Surrogate-model predictions for known or invented materials.

Sn (101) contact to PtS2 monolayer; ML-r²SCAN+rVV10; work per unit area to rigidly separate the interface: 0.48 J m-2
HoCoC (P42/mmc); ML-r2SCAN; shear modulus G: 69 GPa
KRbTeO4·H2O (Pbca), neutral H-site vacancy, H-rich; ML-r2SCAN; ΔEf: 3.01 eV
CsRhSe2O8 (P21); ML-r2SCAN; ε∞: 3.60
Ag6InSc2Y3Se12 (P2/m), Y on the Sc site, in the growth that favours it most; ML-r²SCAN+rVV10 with HSE06 band edges (remark: further charges may be stable); formation energy with the Fermi level at midgap: -0.01 eV
InMgAgTe3 (Cm); ML-DD-RSH-CAM; estimated electronic band gap: 1.52 eV
Ga9Pd3Sr (C2/m); ML-r2SCAN; estimated electronic band gap: 0.00 eV
Y2S (R3m); ML-rev-vdW-DF2; E_form: -1.40 eV atom⁻¹
Si10H8N4Ge3Cr (P21); ML-r²SCAN+rVV10; CBM effective mass: 1.82 m₀
amorphous Si71Al22Sr7 oxynitride with 69% N; ML-r²SCAN+rVV10 (remark: a learned potential made the glass); formation energy relative to the pure elements: -1.70 eV atom⁻¹
monolayer ZrS3 on As(0001); ML-r²SCAN+rVV10; work per unit area to rigidly separate the interface: 0.30 J m-2
Si-Ta-O-N glass (cation ratio Si:Ta = 94:6, N/(N+O) = 0.07); ML-r²SCAN+rVV10 (remark: a learned potential made the glass); elastic modulus: 78 GPa